francium potassium lead fluoride (FrKPbF6) in Pm by ML-r2SCAN meta-GGA → valence-band hole effective mass 12.9 m₀
Sr2SnAs6Se13 in P21/m by ML-r2SCAN+rVV10 → valence-band hole effective mass 0.99 m₀
La5As4P in Immm, (121) surface by ML-r2SCAN+rVV10 → work function φ 3.71 eV
BaBe2Si2O7 in P-3m1 by ML-G0W0 with spin-orbit coupling → predicted VBM–CBM gap 8.59 eV
Rb3KAs2O5 in Cm, (010) face by ML-r2SCAN+rVV10 → ionisation energy 3.68 eV
Ag (001)/quartz-type GeO2 (0001) by ML-r2SCAN+rVV10 (remark: this method failed a lab check) → work of separation W_sep 0.45 J/m2
K2(SH)(SeH) in Pm, K on H's site by ML-r2SCAN with HSE06 band edges (remark: further charges may be stable) → (0/-1) thermodynamic transition level above the valence band edge 3.38 eV
strontium calcium silicide (SrCaSi) in Pnma, Al_Si center by ML-HSE06 hybrid DFT (remark: further charges may be stable) → (0/-1) thermodynamic transition level above the valence band edge 0.54 eV
BAs (001)/IrSi interface by ML-r2SCAN meta-GGA → interfacial energy 1.25 J/m2
Pt3V on an amorphous Al2O3 substrate, with 4.5 interfacial O atoms per nm² by ML-r2SCAN meta-GGA (remark: a learned potential made the glass) → unrelaxed W_sep 2.19 J/m2
BaAu2Cu3 in Cmcm by ML-r2SCAN meta-GGA → predicted VBM–CBM gap 0.00 eV
K (110)/ThO2 (110) by ML-r2SCAN+rVV10 with HSE06 band edges → n-type Schottky barrier height 1.78 eV
Ag2As2O7 in C2/c by ML-r2SCAN+U+rVV10 → predicted VBM–CBM gap 0.85 eV
vanadium tungsten oxide (VWO6) in P2_1/c by ML-r2SCAN meta-GGA (remark: without LO-TO splitting) → ω_max(Γ) 1126 1/cm
monolayer PbI2 on RuAl(110) by ML-r2SCAN+rVV10 → unrelaxed work of adhesion 1.23 J/m2
body-centered tetragonal In (110)/fcc Cu (110) interface by ML-r2SCAN+rVV10 (remark: this method failed a lab check) → work of separation W_sep 2.33 J/m2